Calculated results with some random noise added

monoclinic HfO2 [P21/c], In on Hf's site next to interstitial Cu by approximate HSE → (2+/1+) defect level above the top of the valence band 0.47 eV
4H-SiC [No. 186], (Al(Si)–Ge(Si)) defect complex by approximate HSE → (0/1-) defect level above the top of the valence band -0.32 eV